Properties predicted by machine learning for materials that may not exist.

| compound | symmetry | system | functional | remark | result |
|---|---|---|---|---|---|
| crystalline AlTc/ZrO2 interface, with 4.5 O/nm² at the interface | - | - | ML-r²SCAN | a learned potential made the glass; this method failed a lab check | effective work function 4.21 eV |
| Mo5GaV3Al | Amm2 | - | ML-r²SCAN | - | shear modulus 92 GPa |
| Ga36Sb64 glass (at.%) | - | - | ML-HSE | a learned potential made the glass | estimated gap without tail states 1.45 eV |
| NaSbO3/LaAlxSc1−xO3 (x = 0.25) interface (substrate: KTaO3(001)) | - | - | an ML model of a dielectric-dependent hybrid+SOC | this method failed a lab check | hole barrier from the first layer into the second -0.64 eV |
| Os (0001)/SrF2 (111) interface | - | - | ML-r²SCAN+rVV10 with HSE06 band edges | - | electron barrier 3.80 eV |
| IrCaTeO6(0001) surface | P312 | from the bulk band edges | ML-r²SCAN | - | ionization energy 3.93 eV |
| film of MoP (10-11) [P-6m2] on SnO2 (101) [P42/mnm] | - | - | ML-r²SCAN+rVV10 | this method failed a lab check | work of separation 2.45 J/m² |
| ScNb3C4 | C2/m | - | ML-r²SCAN | - | phonon-limited resistivity at 300 K 30.6 μΩ cm |